Surrogate-model predictions

crystal  symmetry  case  functional  remark  result
bixbyite Y2O3  -  As_O-F_O pair  ML-predicted HSE06  -  binding energy (positive if they attract) (As_O(-1) + F_O(+1) → As_O–F_O(0)) 0.67 eV
ZB GaAs  -  Se on the As site next to a Na atom at an interstitial site  ML-HSE06  -  complex binding energy for total charge 0 -0.06 eV
α-Al2O3  -  substitutional Be on the Al site and the Mg_Al substitutional defect side by side  ML-predicted HSE06  -  binding energy (positive if they attract) (Be_Al(0) + Mg_Al(-1) → Be_Al–Mg_Al(-1)) 0.22 eV
quartz (SiO2)  P3221  nearest-neighbor pair of a potassium atom at an interstitial site and beryllium on the silicon site  estimated HSE06  shallow levels aren't counted  +1/0 ionization level above the VBM 1.33 eV
rock-salt MgO  -  Ge_Mg bound to a nearest-neighbour Mg vacancy in charge state 0  surrogate HSE06  -  kinetic barrier to long-range diffusion 2.56 eV
quartz-type GeO2  -  tantalum substituting for germanium next to an extra, interstitial sodium atom  ML-estimated HSE06  -  binding energy (attraction positive) for Ta_Ge(+1) + Na_i(+1) → Ta_Ge–Na_i(+2) -0.54 eV
ZrSiO4  I41/amd  Ag on Si's site next to Mg on Zr's site  ML-predicted HSE06  -  binding energy (positive if they attract) (Ag_Si(0) + Mg_Zr(-2) → Ag_Si–Mg_Zr(-2)) 0.8 eV
zinc-blende AlAs  -  interstitially diffusing W in charge state 0  estimated r2SCAN  -  diffusion barrier 1.56 eV